Machine-learning estimates, not calculations

- Ba (110) bonded to rutile-type SiO$_{2}$ (100): ML-r²SCAN+rVV10 (remark: this method failed a lab check: a work of adhesion's change between two substrates) work of separation 0.99 J/m²
- Mg (0001) (P6$_{3}$/mmc)/LaSeF (0001) (P6$_{3}$/mmc) interface: ML-r²SCAN+rVV10 (remark: this method failed a lab check: work of separation) work of separation 0.55 J/m²
- TiO$_{2}$ (112) (I4$_{1}$/amd)/BaO (100) (Fm$\bar{3}$m) interface: ML-r²SCAN+rVV10 work of separation 0.67 J/m²
- GaS (0001) (P6$_{3}$/mmc)/K$_{2}$SnCl$_{6}$ (111) (Fm$\bar{3}$m) interface: ML-r²SCAN+rVV10 work of separation 0.23 J/m²
- Ag (110) (Fm$\bar{3}$m)/Cu$_{2}$GeTe$_{3}$ (010) (Imm2) interface: ML-r²SCAN+rVV10 work of separation 1 J/m²
- I41md TaAs(103) on Pnma Sb2Se3(101): ML-r²SCAN+rVV10 (remark: this method failed a lab check: work of separation) work of separation 0.58 J/m²
- AlGaN$_{2}$ (010) (Pmc2$_{1}$) [wurtzite (10-10)]/BaAu$_{2}$O$_{4}$ (100) (I4$_{1}$/a) interface: ML-r²SCAN+rVV10 work of separation 2.09 J/m²
- Os (0001) (P6$_{3}$/mmc)/BeSe (110) (F$\bar{4}$3m) interface: ML-r²SCAN+rVV10 (remark: this method failed a lab check: work of separation) work of separation 1.67 J/m²